{"compound": "Sr3MgAs6O18I2", "space_group": "P3, No. 143", "method": "ML-r²SCAN+rVV10", "effective mass (holes) [mₑ]": 2.2}
{"compound": "tin(IV) fluoride", "space_group": "P-1, No. 2", "method": "ML-r²SCAN+rVV10", "effective mass (holes) [mₑ]": 8}
{"compound": "HfTi2N4", "space_group": "Pnma, No. 62", "method": "ML-r2SCAN meta-GGA", "electron effective mass m* [mₑ]": 0.6}
{"compound": "AlGaN (18.75% Al)–InAlN (37.5% In) heterointerface, pseudomorphic on In0.125Ga0.875N(0001)", "method": "ML-HSE06 + SOC", "remark": "this method failed a lab check", "ΔEc (In0.375Al0.625N relative to Al0.1875Ga0.8125N) [eV]": -0.5}
{"compound": "yttrium monotelluride/H-terminated diamond (001) Schottky contact", "method": "ML-r²SCAN with HSE06 band edges", "remark": "this method failed a lab check", "Ec − EF at the interface [eV]": 4.5}
{"compound": "GeV2Co (1 0 5) surface", "space_group": "Immm, No. 71", "method": "ML-r2SCAN meta-GGA", "vacuum work function [eV]": 4.4}
{"compound": "amorphous SiAlLaOxNy (Si:Al:La = 58:25:17, O:N = 78:22)", "method": "an ML model of a learned potential", "volumetric mass density [g/cm3]": 3.4}
{"compound": "W3Te4", "space_group": "P63/m, No. 176", "system": "neutral Te vacancy defect (VTe), Te-rich", "method": "ML-r²SCAN+rVV10", "ΔEf [eV]": 2.5}